ML-DD-RSH-CAM gives an oxygen vacancy in In6Ca4O13 (I-43m) (remark: further charges may be stable) a (1+/0) level relative to the valence band maximum of 3.89 eV.
ML-HSE06 hybrid DFT predicts that Be on Al's site in Al2SiO5 (Pnnm) (remark: further charges may be stable) has a (1+/0) level relative to the valence band maximum of 0.24 eV.
ML-HSE06 hybrid DFT gives a substitutional silicon impurity at the gallium site in Ga3O7P (R3m) (remark: further charges may be stable) a (1+/0) level relative to the valence band maximum of 5.51 eV.
ML-r2SCAN+rVV10 with HSE06 band edges gives interstitial Se in Ba3TeSe2 (Cc) (remark: further charges may be stable) a (1+/0) level relative to the valence band maximum of 0.35 eV.
ML-r2SCAN with HSE06 band edges predicts that a substitutional strontium impurity at the aluminum site in Cr2AlScS6 (R3) (remark: further charges may be stable) has a (1+/0) level relative to the valence band maximum of 0.20 eV.
ML-r2SCAN with HSE06 band edges predicts that Nb on Hf's site in Ca4HfN4 (P21/c) (remark: further charges may be stable) has a (1+/0) level relative to the valence band maximum of 2.36 eV.
ML-r2SCAN with HSE06 band edges predicts that Ge on P's site in MgP2 (P43212) (remark: further charges may be stable) has a (1+/0) level relative to the valence band maximum of 0.42 eV.
ML-HSE06 hybrid DFT predicts that S on Ba's site in Ba2ScUS6 (P21/c) (remark: further charges may be stable) has a (1+/0) level relative to the valence band maximum of 0.62 eV.